To the reader: each result here is what a machine-learned model estimates the named functional would give, not a calculation or measurement. Some random noise has been added.

Entry for Bi(0001) on ZrO2(001) (baddeleyite structure) with 7.5 atoms/nm² of F between them (remark: this method failed a lab check: a work of adhesion's change between two substrates): ML-r2SCAN+rVV10 work of separation = 1.4 J/m².
Using ML-r2SCAN+rVV10, we find that the relaxed separation work (lower of the values for leaving the impurity on the film or on the substrate) for the Ta(110)/YAlO3(100) (orthorhombic perovskite structure) interface after the addition of 11.8 atoms/nm² of S (remark: this method failed a lab check: a work of adhesion's change between two substrates) is 0.6 J/m2.
The relaxed work of adhesion for Co(0001) on VB(111) (CrB structure) with 7.2 F atoms per square nanometre between them (remark: this method has passed no lab check, and failed one on pairs that react), according to ML-r2SCAN+rVV10, is about 1.5 J/m².
For the relaxed work of separation (impurity left on the energetically preferred surface) for a film of Au(111) on SnO2(110) (rutile structure) with 8.2 atoms/nm² of Si at the interface (remark: this method failed a lab check: a work of adhesion's change between two substrates), the ML-r2SCAN+rVV10 value is 2.2 J/m2.
When Ag(111) deposited over Mn at 1/2 monolayer coverage on PdCoO2(01-12) (delafossite structure) (remark: this method has passed no lab check, and failed one on pairs that react) is treated with ML-r2SCAN+rVV10, the work of separation (relaxed separated slabs minus the joined interface, per unit area, with the impurity on its preferred side) is about 2.2 J/m2.
Using ML-r2SCAN+rVV10, we find that the relaxed work of separation for rutile-type IrO2(110) coated with Ir(001), with N at an areal density of 7.5 nm^-2 at the boundary (remark: this method has passed no lab check, and failed one on pairs that react) is about 1.12 J/m2.
Note on an interface holding C at 0.69 monolayer coverage between Cu(001) and SiO2(101) (α-cristobalite structure) (remark: this method failed a lab check: a work of adhesion's change between two substrates): film-substrate work of separation (including relaxation, with the impurity remaining on the surface where it is more stable) with ML-r2SCAN+rVV10 is 0.5 J/m².
The entry for FeSi-type CoSi(001) coated with TiN(001), with 3.9 atoms of O per square nanometre at the boundary (remark: this method has passed no lab check, and failed one on pairs that react) records the ML-r2SCAN+rVV10 relaxed film-substrate work of separation as about 2.13 J/m².
For the interface between Cr(110) and sinoite-type Si2N2O(010) containing P impurities at 5.8e14 cm⁻² (remark: not checked against measurements), the relaxed adhesion energy (work per area to split the interface, minimized over which surface keeps the impurity) expected from ML-r2SCAN is about 0.69 J/m².
What does ML-r2SCAN give for the relaxed adhesion energy (work per area to split the interface, minimized over which surface keeps the impurity) of Tl(0001) in contact with SnO2-ended cubic perovskite-type BaSnO3(001) across an interface containing 9.3 atoms of H per square nanometre (remark: not checked against measurements)? 0.1 J/m2.
[ML-r2SCAN+rVV10] The work of separation after relaxation for the NiAl(110)/FeB-type TiB(101) interface with Cl at a dose of 5.8e14 cm^-2 (remark: this method has passed no lab check, and failed one on pairs that react) is 0.32 J/m2.
